Machine-learning estimates, not calculations

* tetragonal Ti$_{3}$Ge(110)/tetragonal CuAl$_{2}$(211) interface: surrogate r2SCAN+rVV10 work of separation (WoS) 2.93 J m⁻²